Approximate values from a learned model for known or invented materials (not calculations)

[ML-r2SCAN] CaBi2F8 (space group I4/mmm): CBM effective mass = 0.88 m_e